According to ML-r2SCAN+rVV10 with HSE06 band edges, cubic C(100) on tetragonal CuInSe2(101) has a valence band step from CuInSe2 to C of -0.7 eV.
According to ML-r2SCAN+rVV10, cubic TiN(100) on top of cubic LaMg2(110), coincidence cell 2 (remark: this method failed a lab check) has an ideal work of separation (W_sep) of 1.5 J/m2.
At the ML-hybrid DFT (HSE06) level, Zn_Ca in Ca3WN4 [Pmn21] (remark: further charges may be stable) shows a trap level E_t − E_v (+/0) of 0.3 eV.
According to ML-hybrid DFT (HSE06), Ba2Tl2PbF10 [P1] has an ε_∞ of 2.8.
According to ML-DFT (r2SCAN), ruthenium(VI) oxide (RuO3) [R-3c] has an average linear thermal expansivity at T = 300 K of 10 ppm/K.
At the ML-r2SCAN with HSE06's shift level, a-Ta19.2Al10.2Mg3.6O66.9 (remark: a learned potential made the glass; this method failed a lab check) shows a predicted band gap energy by the Tauc method of 4.9 eV.
According to ML-DFT (r2SCAN), an isolated Zr solute atom in elemental gallium (Ga) [Im-3m] has a heat of solution with respect to the pure elemental solute of -1.3 eV.
At the ML-r2SCAN+rVV10 level, amorphous Bi50Co31Hf19 oxide (remark: a learned potential made the glass) shows a modulus of elasticity in tension of 65 GPa.
At the ML-r2SCAN with hybrid band edges level, the a-Y0.7Sr0.3O1.35/4H-SiC heterojunction (remark: a learned potential made the glass; this method failed a lab check) shows a conduction band offset (CBO, Y0.7Sr0.3O1.35 relative to 4H-SiC) of -0.3 eV.
According to ML-HSE06 + spin-orbit coupling, the Al0.0625Ga0.9375As0.5625Sb0.4375–In0.5625Al0.0625Ga0.375As0.5625P0.4375 heterointerface (substrate: InP(001)) (remark: this method failed a lab check) has a valence band step from In0.5625Al0.0625Ga0.375As0.5625P0.4375 to Al0.0625Ga0.9375As0.5625Sb0.4375 of 0.5 eV.
According to ML-hybrid DFT (HSE06), ZrPbV2O8 [I-4m2] has a predicted bandgap of 3.3 eV.
At the ML-r2SCAN+rVV10 level, a dilute Ba solute in Sb [R-3m] shows a heat of solution with respect to the pure elemental solute of -1.1 eV.
According to ML-DFT (r2SCAN), Ca2PaAl2Cd2Au2 [P1] has an unscreened plasma frequency of 2.7 eV.
According to ML-HSE06 + spin-orbit coupling, the In0.125Ga0.875N–In0.1875Al0.625Ga0.1875N heterointerface (substrate: In0.1875Ga0.8125N(10−10)) (remark: this method failed a lab check) has a conduction band step from In0.125Ga0.875N to In0.1875Al0.625Ga0.1875N of 0.4 eV.
At the ML-r2SCAN+rVV10 level, cubic PtSn2(111) on top of cubic PbS(100), coincidence cell 2 (remark: this method failed a lab check) shows an ideal work of separation (W_sep) of 0.6 J/m2.
According to ML-r2SCAN+rVV10, a-Al38.1Zn2.4O59.5 (remark: a learned potential made the glass) has an E_form of -3.1 eV per atom.
According to ML-DFT (r2SCAN), the (0 0 1) surface of FeV2Si2C [P4/mmm] has an E_vac − E_F of 4.6 eV.
According to ML-r2SCAN+rVV10 with HSE06 band edges, Sr on Ag's site in K3Ag3As2 [R-3m] (remark: further charges may be stable) has a trap level E_t − E_v (+/0) of 1.5 eV.
According to ML-hybrid DFT (HSE06), interstitial S in ZnCd3S4 [P-43m] (remark: further charges may be stable) has a trap level E_t − E_v (+/0) of 0.6 eV.
At the ML-DFT (r2SCAN) level, Tb2Ti2O5Se2 [I4/mmm] (remark: without LO-TO splitting) shows an ω_max(Γ) of 875 cm^-1.
At the ML-hybrid DFT (HSE06) level, CrLu6O8 [Fm-3m] shows a predicted bandgap of 0.0 eV.
At the ML-hybrid DFT (HSE06) level, Y3Ga3Sb2Se12 [I222] shows a predicted bandgap of 1.8 eV.
At the ML-DFT (r2SCAN) level, the (101) surface of Ga2Cu [Fddd] shows an E_vac − E_F of 4.4 eV.
At the ML-DFT (r2SCAN) level, amorphous Ni51Ir22P15Ta12 (remark: a learned potential made the glass) shows a material density of 13.1 g/cm3.